{"compound": "Na2Cu2Hf3Se8", "space_group": "C2/m", "system": "(001) facet, from the bulk band edges", "method": "ML-r2SCAN+rVV10", "valence band maximum below the vacuum level [eV]": 4.90}
{"compound": "Cu2MgSiTeS3", "space_group": "Cm", "system": "(010) surface, from the bulk band edges", "method": "ML-HSE", "valence band maximum below the vacuum level [eV]": 5.97}
{"compound": "lithium orthotantalate", "space_group": "P2/c", "system": "(10-1) facet, from the bulk band edges", "method": "ML-HSE", "valence band maximum below the vacuum level [eV]": 7.72}
{"compound": "NdHf3F15", "space_group": "R3m", "system": "(10-17) surface, from the bulk band edges", "method": "ML-HSE", "remark": "4f levels left out", "valence band maximum below the vacuum level [eV]": 11.62}
{"compound": "YAl3N4", "space_group": "Cm", "system": "(010) facet, from the bulk band edges", "method": "ML-HSE", "valence band maximum below the vacuum level [eV]": 4.54}
{"compound": "Co4Mn2O7", "space_group": "Cmce", "system": "(001) surface, from the bulk band edges", "method": "ML-r2SCAN+U", "valence band maximum below the vacuum level [eV]": 5.20}
{"compound": "Gd3BiO6", "space_group": "P-1", "system": "(01-1) facet, from the bulk band edges", "method": "ML-HSE", "valence band maximum below the vacuum level [eV]": 5.50}
{"compound": "Ba3ScRhO6", "space_group": "R-3c", "system": "(20-25) facet, from the bulk band edges", "method": "ML-HSE", "valence band maximum below the vacuum level [eV]": 4.25}
{"compound": "LiCl·H2O", "space_group": "Cmcm", "system": "(010) facet, from the bulk band edges", "method": "ML-HSE", "valence band maximum below the vacuum level [eV]": 7.95}
{"compound": "Sr2NiTeO6", "space_group": "R-3m", "system": "(10-14) facet, from the bulk band edges", "method": "ML-HSE", "valence band maximum below the vacuum level [eV]": 6.08}
{"compound": "KCuThS3", "space_group": "Cmcm", "system": "(021) facet, from the bulk band edges", "method": "ML-r²SCAN", "valence band maximum below the vacuum level [eV]": 5.32}
{"compound": "barium tin oxide", "space_group": "Cmcm", "system": "(011) facet, from the bulk band edges", "method": "ML-HSE", "valence band maximum below the vacuum level [eV]": 6.92}